These calculated values have been blurred a little, so none is exact.

Turning to O_N in sinoite (disilicon dinitride oxide), the approximate PBE0 (1+/1-) transition level above the valence band amounts to 4.39 eV.
In the approximate r²SCAN+rVV10 with HSE06 band edges description of Pa-3 ZnSe2(100) covered by Fm-3m MgO(100), the CBM of MgO relative to ZnSe2 is 4.1 eV.
Going by approximate r²SCAN, the ΔE_seg (Si0.5Ge0.5 bulk → interface) for interfacial Cu_i in Si0.5Ge0.5/Si(001) (2D concentration of 0.84×10¹⁴ atoms per cm²) (remark: another sort of site lies lower; the alloy is an ordered stand-in) should be about -0.23 eV.
Result for diffusion of Ta-site Ti via Ta vacancies in tantalum carbide (TaC) (Fm-3m, rock-salt) (remark: The lowest form has the vacancy as far from the guest as the definition allows, so they may repel, and be kept together only by the definition), approximate r²SCAN level, 3D migration energy barrier Em: 5.54 eV.
[approximate r²SCAN] The energy of an interstitial in bulk InP relative to the main interface site for H as an interstitial at the interface of In0.5Ga0.5As on InP(001) (1.43×10¹⁴ per cm²) is about -0.02 eV.
The table lists the approximate PBE0 (2+/0) transition level above the valence band for Mg_Zn–S_O in zinc oxide (ZnO) as 0.5 eV.
For Mg_B–H_i in hexagonal boron nitride, the approximate HSE06 Eb (isolated defects minus complex) for Mg_B^{0} + H_i^{1+} -> (Mg_B-H_i)^{1+} is 2.15 eV.
The entry for P_i diffusion in yttrium fluoride (YF3) (Pnma, orthorhombic, 5+ charge state) (remark: 1 of the search's elastic bands or relaxations gave no result, which could hide a lower path) records the approximate r²SCAN energy barrier for migration along [0 1 0] as about 2.29 eV.
According to approximate HSE06, the solute energy within Al0.25Ga0.75N referenced to that within GaN for interfacial N-site Bi in the Al0.25Ga0.75N/GaN(0001) heterostructure (2D concentration of 2.85×10¹⁴ atoms per cm²) equals 0.39 eV.
The entry for Mg_Al–V_Al in theta-alumina (remark: Mg_Al–v_Al(-3) may not be converged; Mg_Al–v_Al can rearrange into a lower defect) records the approximate HSE06 (2-/3-) triple acceptor level below the conduction band as 4.60 eV.
Checked the approximate r²SCAN+rVV10 with HSE06 band edges VBM of InP relative to IrAs3 for Im-3 IrAs3(110) covered by F-43m InP(110) and got -1.58 eV.
As for As on C's site next to Mg on C's site in C (Fd-3m), the (0/1-) acceptor level below the conduction band with approximate HSE06 comes out at 1.93 eV.
Approximate r²SCAN predicts the (1+/0) donor level above the valence band for Sn_C–Sn_C in diamond (carbon) (remark: Sn_C–Sn_C(+1) may not be converged; Sn_C–Sn_C(0) may not be converged) to be 1.60 eV.
